Approximate values from a learned model for possibly hypothetical materials (not simulated directly):

| Compound | Symmetry | Theory | Remark | Spin polarisation of current [%] |
|---|---|---|---|---|
| IrNi3Pt12 | P4/mmm | ML-r2SCAN | - | 4 |
| Ta3Ni8Pt | R3m | ML-r2SCAN | - | 5 |
| NbFe2Rh3 | P4/mmm | ML-r2SCAN | - | 14 |
| Ir5GaSi | P4/mmm | ML-r2SCAN | - | 7 |
| MnIn5Pt5 | P1 | ML-r2SCAN | - | 21 |
| ZnIr2H9 | P321 | ML-r2SCAN+U | - | -2 |
| Mg6MnGa10Cu6Au4 | P-3m1 | ML-r2SCAN | - | 18 |
| V2ZnSi3 | P1 | ML-r2SCAN | - | -13 |
| Y2CoAuB2N2 | P-4m2 | ML-r2SCAN | - | 10 |
| Fe4Ni18Ge13 | R32 | ML-r2SCAN | - | 29 |
| W2FeSn | Fm-3m | ML-r2SCAN | - | 13 |
| Al3VSb8Ru4 | Pmn21 | ML-r2SCAN | - | -3 |
| Ca6Be2Fe4CoRu9 | P-6m2 | ML-r2SCAN | - | 12 |
| Hf3CuAg3 | Imm2 | ML-r2SCAN | - | 1 |
| Sc21Be3Co4As8 | Fmmm | ML-r2SCAN | - | 16 |
| Sc4MgRu | P4/mmm | ML-r2SCAN | - | 2 |
| Y5Mg4V7Ge14Ru8 | Pmm2 | ML-r2SCAN | - | 0 |
| CuNiLu4Se8 | F-43m | ML-r2SCAN | - | -35 |
| Mn2K9Sn | Pnma | ML-r2SCAN | - | 8 |
| Y2Ni17 | R-3m | ML-r2SCAN | - | 54 |
| ScHf4Fe5 | P4/mmm | ML-r2SCAN | - | 16 |
| Li4CoRh3 | P4/mmm | ML-r2SCAN | - | 20 |
| Ir2Y2Co | C2/m | ML-r2SCAN | - | 16 |
| Y5Ta5CuNi13Pd3 | Cmmm | ML-r2SCAN | - | 1 |
| Mn3Ni12Li | P4/mmm | ML-r2SCAN | - | 55 |
| Nd3CuO | P2/m | ML-r2SCAN | 4f moments left out | 1 |
| YU4Fe4Au3 | P21 | ML-r2SCAN | - | -17 |
| Sr2CuPd | P21/m | ML-r2SCAN | - | -2 |
| Ta2VMo3 | P4/mmm | ML-r2SCAN | - | -4 |
| Y2ZnIr3 | R-3m | ML-r2SCAN | - | 2 |
| Y6MnZn2C2 | P4mm | ML-r2SCAN | - | 0 |
| Sc2MgCo9 | R-3m | ML-r2SCAN | - | 59 |